ML-r²SCAN+rVV10 gives a Cu₃Au(111) coating on Si₂N₂O(110) (remark: this method failed a lab check) a work of separation of 1.55 J/m².
ML-r²SCAN+rVV10 predicts that an Al₃Sc(111) coating on InTaO₄(010) (remark: this method failed a lab check) has a work of separation of 1.82 J/m².
ML-r²SCAN+rVV10 gives a Sb(0001) coating on Sr-terminated SrZrO₃(010) (remark: this method failed a lab check) a work of separation of 0.35 J/m².
ML-r²SCAN+rVV10 predicts that a Fe(110) coating on PtSi(011) (remark: this method failed a lab check) has a work of separation of 3.49 J/m².